- Ca<sub>3</sub>Y<sub>2</sub>Sb<sub>4</sub> in #4, (001) surface: ML-DFT-r2SCAN γ<sub>surf</sub> 0.68 J/m^2
- Y<sub>3</sub>CaN in #74, (130) surface: ML-DFT-r2SCAN γ<sub>surf</sub> 0.94 J/m^2
- La<sub>5</sub>Ga<sub>2</sub>Al in #140, (111) surface: ML-DFT-r2SCAN γ<sub>surf</sub> 0.90 J/m^2
- Sr6Te2Se3S in P-31c, (0001) surface: ML-r²SCAN+rVV10 γ<sub>surf</sub> 0.93 J/m^2